Estimates for ideal, clean interfaces

At the estimated r2SCAN+rVV10 level, a film of P6/mmm YbSi2(11-20) on R-3m TlBiS2(0001) (remark: this method failed a lab check: work of separation) shows an ideal work of separation (W_sep) of 0.61 J/m².
According to estimated r2SCAN+rVV10, a film of P42/mnm MoO2(101) on Pm-3m YZn(110) has an ideal work of separation (W_sep) of 2.95 J/m².
At the estimated r2SCAN+rVV10 level, a film of Fm-3m TiN(100) on P21/m Pt6Si5(001) shows an ideal work of separation (W_sep) of 1.85 J/m².
According to estimated r2SCAN+rVV10, a film of P4/nmm LaSF(001) on P42/mnm GeO2(100) has an ideal work of separation (W_sep) of 0.3 J/m².
According to estimated r2SCAN+rVV10, a film of P63/mmc Ho(0001) on P4/mbm V3B2(110) has an ideal work of separation (W_sep) of 4.13 J/m².
At the estimated r2SCAN+rVV10 level, a film of R-3c LaCuO3(11-20) on Fm-3m ScB12(110) shows an ideal work of separation (W_sep) of 4.6 J/m².
According to estimated r2SCAN+rVV10, a film of Fm-3m Cs2TeBr6(100) on R-3m NaTlO2(10-14) has an ideal work of separation (W_sep) of 0.2 J/m².
At the estimated r2SCAN+rVV10 level, P63/mmc Os(10-10) on I4/mmm Tb2O2Te(101) (remark: this method failed a lab check: work of separation) shows an ideal work of separation (W_sep) of 1.8 J/m².
At the estimated r2SCAN+rVV10 level, R-3m Sb(0001) on P4/nmm BiOF(001) (remark: this method failed a lab check: work of separation) shows an ideal work of separation (W_sep) of 0.28 J/m².
At the estimated r2SCAN+rVV10 level, a film of Pm-3m ErMg(110) on R-3m Bi(0001) shows an ideal work of separation (W_sep) of 1.52 J/m².
At the estimated r2SCAN+rVV10 level, a film of P63/mmc Nb2GaC(0001) on P-3m1 La2O2Se(0001) (remark: this method failed a lab check: work of separation) shows an ideal work of separation (W_sep) of 1.81 J/m².
At the estimated r2SCAN+rVV10 level, Hf(0001) on WO3(001) (monoclinic tungsten trioxide structure) (remark: this method failed a lab check: a work of adhesion's change between two substrates) shows a separation work of 3.23 J/m².
According to estimated r2SCAN+rVV10, a film of Cmmm Ta5B6(010) on Pbam Pb3O4(100) (remark: this method failed a lab check: work of separation) has an ideal work of separation (W_sep) of 2.87 J/m².
At the estimated r2SCAN+rVV10 level, P-6m2 WC(11-20) on P4/mcc TaTe4(100) shows an ideal work of separation (W_sep) of 1.49 J/m².
According to estimated r2SCAN+rVV10, a film of Fd-3m ZrMo2(111) on Pm-3m NdCd(111) has an ideal work of separation (W_sep) of 3.93 J/m².
At the estimated r2SCAN+rVV10 level, a film of Pm-3m HfRu(110) on I-42d CuGaSe2(110) (remark: this method failed a lab check: work of separation) shows an ideal work of separation (W_sep) of 2.28 J/m².
According to estimated r2SCAN+rVV10, a film of P212121 ZnO2H2(001) on F-43m BAs(110) has an ideal work of separation (W_sep) of 1.89 J/m².
At the estimated r2SCAN+rVV10 level, a film of P63/mmc WB2(0001) on Pmn21 WTe2(001) shows an ideal work of separation (W_sep) of 1.7 J/m².
At the estimated r2SCAN+rVV10 level, a film of Im-3m Cr(100) on Cmcm CaTi2O4(001) shows an ideal work of separation (W_sep) of 2.09 J/m².
According to estimated r2SCAN+rVV10, a film of Imm2 Cu2GeTe3(010) on P63/mmc NbSe2(0001) has an ideal work of separation (W_sep) of 0.34 J/m².
At the estimated r2SCAN+rVV10 level, a film of Fm-3m Pd(111) on P-43m Cu3TaS4(110) (remark: this method failed a lab check: work of separation) shows an ideal work of separation (W_sep) of 1.37 J/m².
At the estimated r2SCAN+rVV10 level, P21/m HfSe3(10-1) on R-3c LaAlO3(10-14) shows an ideal work of separation (W_sep) of 0.63 J/m².
At the estimated r2SCAN+rVV10 level, a film of P-6m2 ZrTe(11-20) on Pm-3m NbRh3(100) shows an ideal work of separation (W_sep) of 3.1 J/m².
At the estimated r2SCAN+rVV10 level, a film of P63/mmc Ti2GaN(0001) on Fm-3m PtSn2(110) shows an ideal work of separation (W_sep) of 3.29 J/m².
According to estimated r2SCAN+rVV10, a film of I4/mcm TlInSe2(110) on R-3m RbTbSe2(10-11) has an ideal work of separation (W_sep) of 0.38 J/m².
According to estimated r2SCAN+rVV10, a film of Pm-3n Nb3Sn(100) on I41/amd YSi2(001) has an ideal work of separation (W_sep) of 3.09 J/m².
At the estimated r2SCAN+rVV10 level, a film of P63/mmc BaNiO3(11-20) on P2/c MgWO4(010) shows an ideal work of separation (W_sep) of 1.16 J/m².
According to estimated r2SCAN+rVV10, a film of Pm-3n Mo3Si(100) on P42/mnm IrO2(110) has an ideal work of separation (W_sep) of 3.65 J/m².
At the estimated r2SCAN+rVV10 level, a film of Pm-3m LuMg(100) on P42/nmc ZrO2(001) (remark: this method failed a lab check: work of separation) shows an ideal work of separation (W_sep) of 3.07 J/m².
At the estimated r2SCAN+rVV10 level, a film of I4/mmm MoSi2(110) on Im-3m Mo(110) shows an ideal work of separation (W_sep) of 4.9 J/m².
According to estimated r2SCAN+rVV10, a film of Cmcm YGe(001) on P-4m2 AlInP2(100) [zincblende (110)] (remark: this method failed a lab check: work of separation) has an ideal work of separation (W_sep) of 1.26 J/m².
According to estimated r2SCAN+rVV10, a film of Pm-3m NdZn(100) on Fm-3m LuS(100) has an ideal work of separation (W_sep) of 2.02 J/m².